Machine-learning estimates, not calculations

3C-SiC, As_C substitutional defect and one Cr atom in an interstitial position on neighbouring sites
functional: estimated HSE06
remark: shallow levels aren't counted
transition level for +3/+2 relative to the VBM: 0.56 eV

monoclinic HfO2 (space group P21/c), O monovacancy adjacent to Ni at an interstitial site
functional: ML-HSE06
E_B (neutral): 1.09 eV